These calculated values have been blurred a little, so none is exact

Task: estimate the approximate HSE06 result for the Ba_Hf–Ta_Hf complex in monoclinic hafnium dioxide [P2_1/c].
Answer: (3−/2−) thermodynamic transition level above the valence band edge 5.13 eV

Task: estimate the approximate r2SCAN result for Ge migration by the interstitial mechanism in In2O3 [Ia-3] (bixbyite, charge +4) (remark: r2SCAN's barrier changed by -0.67 eV from the smaller supercell to the larger, so it may not be converged in the cell's size).
Answer: migration barrier in all three dimensions 1.4 eV

Task: estimate the approximate HSE06 result for the B_Si–Hf_Si complex in alpha-quartz silicon dioxide.
Answer: binding energy of the complex (neutral pair from neutral constituents, isolated defects minus complex) 0.44 eV

Q: What does approximate HSE06 give for the Cl_O–N_O complex in sapphire (aluminium oxide) (remark: the host may rearrange around Cl_O–N_O(-2); at or just beyond a band edge in HSE06)?
A: The (2−/0) thermodynamic transition level above the valence band edge is 8.59 eV.